Approximate values: calculated results with some random noise added.

Note that the approximate r²SCAN with hybrid band edges CBM of Hf0.7Ti0.3O2 relative to Si3Ge for an a-Hf0.7Ti0.3O2 gate dielectric on Si3Ge (remark: a learned potential made the glass; this method failed its lab check) is 1.01 eV.
Modelling AlAs0.8125Sb0.1875/In0.125Al0.4375Ga0.4375As on InP(001) with approximate HSE06 + SOC, one finds that the CBM of In0.125Al0.4375Ga0.4375As relative to AlAs0.8125Sb0.1875 is 0.00 eV.
The approximate hybrid DFT (HSE06) E_bind (energy released on pairing) for neutral defects for the La_Sr-La_Sr complex in tetragonal SrTiO3 (remark: sensitive to the host's soft mode; the perfect host can distort, which the reference lacks) is about -0.12 eV.
The short answer is that the approximate PBE0 transition level ε(6−/8−) measured from the VBM for the Ta_Hf-Al_Hf complex in HfO2 (Pca2_1, no. 29) (remark: some electrons of Al_Hf–Ta_Hf(-6) may be the host's own; Al_Hf–Ta_Hf(-6) may not be converged; some electrons of Al_Hf–Ta_Hf(-8) may be the host's own; Al_Hf–Ta_Hf(-8) may not be converged) is 6.17 eV.
The entry for ZrSeS on PtSeS (remark: this method failed a lab check: barrier for holes) records the approximate r²SCAN+rVV10 with HSE06 band edges VBM of PtSeS relative to ZrSeS as about -0.17 eV.
For the V_C-S_C complex in C (Fd-3m, no. 227), the E_bind (energy released on pairing) for n-type limit, EF = Ec expected from approximate hybrid DFT (HSE06) is 9.5 eV.
With approximate r²SCAN+rVV10 with HSE06 band edges, the CBM of MgGeAs2 relative to Sc2O2S for I-42d MgGeAs2(100) on P63/mmc Sc2O2S(0001) is -0.03 eV.
This section concerns the C_N-B_N complex in h-BN, whose transition level ε(0/−) measured from the VBM in approximate hybrid DFT (HSE06) is 3.32 eV.
The approximate dielectric-dependent hybrid + SOC data give the CBM of β-Al1.5Ga0.5O3 relative to β-Al0.75Ga1.25O3 for the interface of β-(AlxGa1−x)2O3 (x = 0.375) with β-(AlxGa1−x)2O3 (x = 0.75) on β-Al1.5Ga0.5O3(−201) as 0.76 eV.
